# Surrogate-model predictions (not first-principles results)

monoclinic Co₂Al₉ (101)/cubic PbS (100) Schottky contact | ML-r2SCAN+rVV10 with HSE06 band edges (remark: this method failed a lab check) | electron barrier -0.11 eV
MgSe (magnesium selenide) (space group Fm-3m, No. 225) | ML-G0W0 with spin-orbit coupling | estimated band gap 3.35 eV